Sc2Pd2Au in P4/mbm, tetragonal
functional: ML-r2SCAN meta-GGA
D_calc: 9.2 g/cm^3